Learned estimates of DFT results for real and hypothetical materials (not calculations).

crystal  space group  functional  imaginary part of the interband dielectric function at 5 eV
Cl2YPd2  P4/mbm  ML-DFT-r2SCAN  3.50
Li3Cr2HfS6  C2/m  ML-r2SCAN+rVV10  7.17
Ti5Nb2Mo5  C2/m  ML-DFT-r2SCAN  14.0
BaRa3La12Nd2Y6Te24  C2/m  ML-r2SCAN+rVV10  8.9
La9Y3Ge27As9Ir8  P3m1  ML-DFT-r2SCAN  11.2
La2Fe3SiPt3  I-4m2  ML-DFT-r2SCAN  8.25
Cr7Co9Si2O6  I41/amd  ML-DFT-r2SCAN  5.98
Mg2Ir4AuIn3  P-4m2  ML-DFT-r2SCAN  6.78
Y2Rh2In3  C2/m  ML-DFT-r2SCAN  7.57
Sc2HfAuN  P4/mmm  ML-DFT-r2SCAN  7.78
BaCa6SiGe2PtPb  R3m  ML-r2SCAN+rVV10  5.92
Mg2Ti2CrAgAu2  R-3m  ML-DFT-r2SCAN  6.54